# Learned estimates of DFT results (not calculations)

With ML-r²SCAN+U, we obtain for Cs2CuVCl6 (space group P-3m1) an E_form of -1.71 eV atom⁻¹.